{"compound": "Mn3Al18Cu4Ir2", "space_group": "C2/m", "method": "ML-r2SCAN", "plasma frequency [eV]": 2.7}
{"compound": "Al₃Mn₂Pt₈Sc₃Zn₄", "space_group": "I4/mmm, #139", "method": "ML-r2SCAN", "plasma frequency [eV]": 3.6}
{"compound": "Pd₂Y₄Zn", "space_group": "R3̄m, #166", "method": "ML-r2SCAN", "plasma frequency [eV]": 3.3}
{"compound": "Au₃Sr₅", "space_group": "P6₃/mcm, #193", "method": "ML-r2SCAN+rVV10", "plasma frequency [eV]": 2.3}
{"compound": "Fe₂InY₂", "space_group": "P4/mbm, #127", "method": "ML-r2SCAN", "plasma frequency [eV]": 2.7}
{"compound": "AgAuCo₆", "space_group": "P6̄m2, #187", "method": "ML-r2SCAN", "plasma frequency [eV]": 5.7}
{"compound": "YHf2Rh9", "space_group": "R-3m", "method": "ML-r2SCAN", "plasma frequency [eV]": 4.0}
{"compound": "C₈La", "space_group": "Fddd, #70", "method": "ML-r2SCAN", "plasma frequency [eV]": 5.1}
{"compound": "Co₄MnSc₄Ta₃Ti₄", "space_group": "I4̄m2, #119", "method": "ML-r2SCAN", "plasma frequency [eV]": 2.4}
{"compound": "Mg₇Mo₈Pd₈Rh₁₄", "space_group": "R3m, #160", "method": "ML-r2SCAN", "plasma frequency [eV]": 2.6}
{"compound": "Fe₃LuZn₉", "space_group": "C2/m, #12", "method": "ML-r2SCAN", "plasma frequency [eV]": 3.6}
{"compound": "Ag₃Au₄Zn₂", "space_group": "C2/m, #12", "method": "ML-r2SCAN", "plasma frequency [eV]": 7.7}
{"compound": "AlAu₂Pd", "space_group": "P4mm, #99", "method": "ML-r2SCAN", "plasma frequency [eV]": 6.9}
{"compound": "Al₃Os₂Pt₄Sc", "space_group": "P4̄m2, #115", "method": "ML-r2SCAN", "plasma frequency [eV]": 3.5}
{"compound": "In₉P₂PdS₁₅Y₆", "space_group": "P4̄m2, #115", "method": "ML-r2SCAN", "plasma frequency [eV]": 2.1}
{"compound": "Au₂Co₃Ti₃", "space_group": "P6̄2m, #189", "method": "ML-r2SCAN", "plasma frequency [eV]": 2.6}